Estimated by a model fitted to DFT

- monoclinic HfO2 in P21/c, Ti on Hf's site next to interstitial H: ML-estimated HSE (remark: shallow levels aren't counted) E(0/-2) - E_VBM 4.39 eV